Surrogate-model predictions

columbite MgNb<sub>2</sub>O<sub>6</sub>(010) covered by CsCl-type SmRh(110) / ML-predicted r2SCAN+rVV10 (remark: this method failed a lab check: work of separation) / ideal work of separation 1.99 J m-2
orthorhombic Ag<sub>2</sub>GeS<sub>3</sub>(110) covered by cubic SnTe(110) / ML-predicted r2SCAN+rVV10 / ideal work of separation 0.38 J m-2
Pm-3n V3Sb(100) on Im-3m Nb(100) / ML-predicted r2SCAN+rVV10 / ideal work of separation 4.05 J m-2
orthorhombic YSi(001) covered by hexagonal WC(11-20) / ML-predicted r2SCAN+rVV10 / ideal work of separation 2.98 J m-2
cubic GaP(111)A covered by rhombohedral BiI<sub>3</sub>(0001) / ML-predicted r2SCAN+rVV10 / ideal work of separation 0.62 J m-2
hexagonal BaAg<sub>5</sub>(10-10) covered by tetragonal TaAs(101) / ML-predicted r2SCAN+rVV10 / ideal work of separation 2.02 J m-2
Im-3m Nb(111) on R-3m RbTbSe2(10-11) / ML-predicted r2SCAN+rVV10 (remark: this method failed a lab check: work of separation) / ideal work of separation 1.31 J m-2
I4/mcm Mo5Si3(101) on R-3c Ga2O3(01-12) / ML-predicted r2SCAN+rVV10 (remark: this method failed a lab check: work of separation) / ideal work of separation 2.43 J m-2
Fd-3m LaRh2(111) on Fm-3m Co2FeSi(100) / ML-predicted r2SCAN+rVV10 / ideal work of separation 3.99 J m-2
cubic BAs(110) covered by hexagonal VB<sub>2</sub>(10-11) / ML-predicted r2SCAN+rVV10 (remark: this method failed a lab check: work of separation) / ideal work of separation 1.95 J m-2
Pnma Co2Si(001) on Pn-3m Ag2O(100) / ML-predicted r2SCAN+rVV10 (remark: this method failed a lab check: work of separation) / ideal work of separation 3.2 J m-2
hexagonal CaIn<sub>2</sub>P<sub>2</sub>(0001) covered by fcc Pd(110) / ML-predicted r2SCAN+rVV10 (remark: this method failed a lab check: work of separation) / ideal work of separation 3.34 J m-2
P63/mmc Hf2S(0001) on P63/mmc V2AlC(0001) / ML-predicted r2SCAN+rVV10 / ideal work of separation 4.4 J m-2
cubic SrPd<sub>2</sub>(100) covered by monoclinic Sr<sub>2</sub>Ru<sub>3</sub>O<sub>10</sub>(10-1) / ML-predicted r2SCAN+rVV10 / ideal work of separation 3.03 J m-2
rhombohedral KYS<sub>2</sub>(10-14) covered by C49 ZrSi<sub>2</sub>(001) / ML-predicted r2SCAN+rVV10 (remark: this method failed a lab check: work of separation) / ideal work of separation 0.63 J m-2
rhombohedral MoS<sub>2</sub>(0001) covered by tetragonal Zr<sub>3</sub>Si(100) / ML-predicted r2SCAN+rVV10 (remark: this method failed a lab check: work of separation) / ideal work of separation 1.69 J m-2